Estimated by a model fitted to DFT

AlAs(110) [F-43m] on Sb2S3(100) [Pnma] was studied in ML-r2SCAN+rVV10, where its work of separation per unit area equals 0.45 J/m2.
Within ML-r2SCAN+rVV10, Pt2B(0001) [P63/mmc] on Cu3Al(100) [Pmmn] is found to have a work of separation per unit area of 4.09 J/m2.